amorphous titanium lanthanum germanium tantalum oxide (Ti0.45La0.31Ge0.18Ta0.06O1.875); ML-r²SCAN+rVV10 (remark: a learned potential made the glass); formation energy per atom -3.20 eV per atom
Mg3VCdGa8Ag3O20 [Pnma, orthorhombic]; ML-r2SCAN meta-GGA; high-frequency dielectric constant 4.27
HfAu3 [P3m1, trigonal]; ML-r2SCAN meta-GGA; αV/3 at room temperature 13.1 10⁻⁶/K
Lu8Bi4O17 [P-1, triclinic]; ML-HSEsol; predicted VBM–CBM gap 1.62 eV
a-Sb-Te-Si-Se (31 at.% Te, 22 at.% Si and 10 at.% Se, balance Sb); ML-r²SCAN+rVV10 (remark: a learned potential made the glass); mass density 5.05 g/cc
BaGeO3 [C2/c], C on O's site; ML-r²SCAN with HSE06 band edges (remark: further charges may be stable); ε(0/-) − Ev 3.53 eV
TcPO3F12 [F-43c, cubic]; ML-r²SCAN and r²SCAN+rVV10; ε(0) 3.96
Ni4As2O9 [Pbcn, orthorhombic]; ML-r²SCAN+U; G-modulus 80 GPa
ThHfTa2N6 [Pmc21, orthorhombic], (102) face; ML-r2SCAN meta-GGA; γ_surf 1.62 J/m^2
ScSb3Se6 [P21/m], Sb on Sc's site, in the growth that favours it most; ML-r²SCAN+rVV10 with HSE06 band edges (remark: further charges may be stable); formation energy with the Fermi level at midgap 0.03 eV
CaMnNiP2 [I-4m2, tetragonal]; ML-HSE06 hybrid DFT; predicted VBM–CBM gap 0.00 eV
amorphous tellurium aluminum silicon oxide (Te0.53Al0.3Si0.17O1.85); ML-r²SCAN with HSE06's shift (remark: a learned potential made the glass; this method failed a lab check); predicted optical gap E_opt from Tauc extrapolation 3.89 eV